- La2SiO4(GeN2) in P422: ML-DFT-r2SCAN static dielectric constant κ 18.1
- GaPSe3Te in P-1: ML-r2SCAN and r2SCAN+rVV10 static dielectric constant κ 9.4
- Na3Sr6AgSe6S2 in I-42d: ML-r2SCAN+rVV10, with HSE06's ε∞ static dielectric constant κ 11.3
- SmW2O6N in Pa-3: ML-r2SCAN, with HSE06's ε∞ static dielectric constant κ 7.0